Estimates, from a fitted model

# ML-estimated band gap [electron volts]; ML-estimated Debye temperature [K]; ML-estimated highest phonon frequency [cm⁻¹]; ML-estimated low-frequency dielectric constant
RbAsPbO4 | 3.89 228 850 16.9
Cs3Bi0.5Sb1.5Br9 | 2.42 127 210 13.3
Ta0.22Hf0.5N0.78O1.5 | 3.19 383 1100 18.4
Ag0.75K0.25BiSe2 (Fm-3m, #225) | 0.52 168 160 72
YMn0.95Ge0.05S3 | 1.48 319 360 17.5
K2TiAg2S4 (P4_2/mcm, #132) | 2.27 221 420 9.5
Pr0.9Y0.1ErO3 | 5.28 406 620 22.3
CaAg2S2 | 2.17 250 270 13.9
TaAgTe2O7 | 3.41 304 900 36.4
FeSbSe2S | 0.68 206 330 28.8
BaK2In2S6 | 2.96 206 370 10.5
Si0.4Sn0.6O2 | 4.70 633 960 11.1
Si0.2Ge0.8O2 | 5.52 422 1000 6.7
KNbAlAg5S7 | 2.01 191 500 8.9
Cu2MnGe2S6O | 2.15 282 620 9.2
CeHS5Te | 1.94 224 1200 12.6
CuSm(PS3)2 | 2.25 250 590 11.3
FeVO(PO4) | 1.80 504 1100 10.1
Cu0.1Ag0.9I (F-43m, #216) | 2.70 108 150 6.9
P0.96Si0.04 | 1.45 340 630 10.6
Ga3SiAg3S8 | 2.91 256 540 9.3
Cs2SnBr4.49Cl1.51 | 3.28 117 260 6.9
HfO1.9S0.1 | 5.19 456 750 18.0
InSbSe3 | 1.24 175 220 52
Zr2Se0.98S0.02N2 | 2.53 458 610 21.9
Ag1.8Ni0.2O | 1.34 179 510 11.0
Cd0.23Zn0.77Se | 2.33 247 220 9.2
K0.99Na0.01ErBe2O3F2 | 7.31 458 990 8.9
Rb2Te0.4S0.6 | 2.58 142 140 6.0
Li2.672Pt0.48Sb0.8395Te0.0085 | 0.72 289 400 14.5
Zn3.6Cu0.4Ta2O9 | 3.20 382 860 13.7
LuZnAsO | 1.79 282 470 23.9